Approximate values from a learned model for materials that may not exist.

ML-r2SCAN+rVV10 predicts that amorphous Ta44Ge38Hf18 oxide (remark: a learned potential made the glass) has an elastic modulus (E) of 81 GPa.